Surrogate-model predictions

formula & space group & system & functional & remark & result \\
\hline
4H-SiC & - & interstitial C next to substitutional Ti on the C site & surrogate HSE06 & shallow levels aren't counted & energy of the +2/+1 transition below the conduction band bottom 1.81 eV \\
monoclinic HfO2 & P21/c & single Li interstitial directly beside one O atom in an interstitial position & ML-predicted HSE06 & - & binding energy (positive if they attract) (Fermi level at mid-gap) 0.98 eV \\